Approximate values: calculated results with some random noise added.

Question: For Pt migration by the interstitial mechanism in InP (F-43m, zinc-blende, charge +1, unpaired electrons: 1), what is the energy barrier for three-dimensional migration in approximate HSE06? Answer: about 1.04 eV.
For germanium substituting for silicon complexed with interstitial lithium in α-quartz SiO2 (P3221), the approximate PBE0 ε(+/−) − Ev is about 5.65 eV.
Our approximate HSE06 estimate of the binding energy (neutral defects, energy cost of separating the pair) for silicon substituting for arsenic complexed with a gallium vacancy in cubic GaAs (remark: Si_As–v_Ga(0) can rearrange into a lower defect; Si_As–v_Ga can rearrange into a lower defect; v_Ga can rearrange into a lower defect) is 1.42 eV.
The entry for As for Ge in plane 5 (site 3, with 2 Ge and 2 Si as neighbours) at a contact of amorphous Ti0.50(Si,Ge)0.50 on Si0.5Ge0.5, sample 22 records the approximate HSE06 + spin-orbit coupling ΔE_seg (bulk reference) as about -0.4 eV.
We consider Mo migration by the interstitial mechanism in GaAs (F-43m, zinc-blende, charge +2, unpaired electrons: 2) (remark: If the spin changes on the way, to 4 unpaired electrons, the barrier in r2SCAN could be as low as 1.17 eV; If the spin changes on the way, to 4 unpaired electrons, the barrier in HSE06 could be as low as 1.20 eV), for which the approximate r2SCAN energy barrier for three-dimensional migration is about 1.35 eV.
